According to ML-r2SCAN meta-GGA, Sn4Cu2ZnGe2S10 (I-42m, tetragonal) has an effective mass of holes of 0.9 m_0.

According to ML-r2SCAN meta-GGA, K2CdNp3O12 (C2/m) has an effective mass of holes of 17 m_0.